Properties predicted by machine learning (not simulated directly)

Calculations on Ir$_{2}$Si on an AlN (0001) substrate with ML-r²SCAN with HSE06 band edges (remark: this method failed a lab check) yield an electron barrier of 3.10 eV.
With ML-r²SCAN with HSE06 band edges, we obtain for C$_{49}$-TiSi$_{2}$ on a SiGe (110) substrate (remark: this method failed a lab check) an electron barrier of 0.64 eV.
Calculations on Zr$_{3}$Au on a SiGe (110) substrate with ML-r²SCAN with HSE06 band edges (remark: this method failed a lab check) yield an electron barrier of 0.54 eV.
With ML-r²SCAN with HSE06 band edges, we obtain for ZrGa$_{2}$ on a Si (111) substrate (remark: this method failed a lab check) an electron barrier of 0.31 eV.